{"formula": "SmZr2Nb4BiAs2", "sg": "R3", "xc": "ML-DFT (r2SCAN)", "remark": "4f levels left out", "estimated band gap [eV]": 0.0}
{"formula": "Sr8AsPAu2", "sg": "P4/mmm", "xc": "ML-r2SCAN+rVV10", "estimated band gap [eV]": 0.0}
{"formula": "BaSrAuGa", "sg": "Amm2", "xc": "ML-DFT (r2SCAN)", "estimated band gap [eV]": 0.0}
{"formula": "Ti2NbCdB4", "sg": "P-6m2", "xc": "ML-DFT (r2SCAN)", "estimated band gap [eV]": 0.0}